Learned estimates of DFT results for real and hypothetical materials (not simulated directly):

formula	space group	system	functional	remark	result
orthorhombic Sr2FeGe2S7	P21212, No. 18	-	ML-r2SCAN+U	-	electron DOS effective mass 6 mₑ
Ta3Pt2B	P4132	-	ML-r²SCAN	-	interband ε_2 at 1.25 eV 39
triclinic Pd2Sn8Sb	P1, No. 1	-	ML-r²SCAN	-	bulk resistivity × electron mean free path 24 ×10⁻¹⁶ Ω m²
orthorhombic NiCu3Au4	Pmmm, No. 47	-	ML-r²SCAN	-	volume-normalized absorption cross section of a small nanosphere in water (700–1350 nm) 3.6 μm²/μm³
rhombohedral Mn6CoGe	R3, No. 146	-	ML-r²SCAN	-	interband ε_2 at 3 eV 17
tetragonal Ca2Ni3RhAg4	P-4m2, No. 115	-	ML-r²SCAN	-	compressional wave velocity 4.2 km s⁻¹
monoclinic C15H10S2As2O5	Pc, No. 7	-	ML-r2SCAN+rVV10	-	gap to the next-higher conduction band 0.0 eV
orthorhombic Sn2In3Al	Fmmm, No. 69	-	ML-r²SCAN	-	interband ε_2 at 0.75 eV 104
orthorhombic CsMoTcO7	Pma2, No. 28	-	ML-r2SCAN+U	-	E-modulus 32 GPa
tetragonal Mn2SnTeO8	P4/mmm, No. 123	absolute temperature 300 K	ML-r2SCAN+U	-	lattice contribution to the thermal diffusivity 7 mm²/s
K2Ge3Mn2Sn2O10	P-1	-	ML-PBE0	-	largest atomic magnetic moment 4 Bohr magnetons
tetragonal Mn4FeGe3N8	P-4, No. 81	-	ML-r²SCAN	-	Debye temperature θ_D from the average phonon frequency 734 K
rhombohedral MgRh4Sn2	R-3m, No. 166	-	ML-r²SCAN	-	interband ε_2 at 0.5 eV 30
monoclinic LaSnIrPdPt	C2/m, No. 12	-	ML-r²SCAN	-	interband ε_2 at 1 eV 34
monoclinic AgIn4AlTe8	P21, No. 4	-	ML-r2SCAN+rVV10 and r2SCAN	-	highest longitudinal piezoelectric coefficient g 43 mV m/N
monoclinic Ca3Al2P4	C2/c, No. 15	H_i center, under the most favorable growth conditions for the defect	ML-r2SCAN with HSE06 band edges	further charges may be stable	formation energy at the VBM for charge state +1 0.5 eV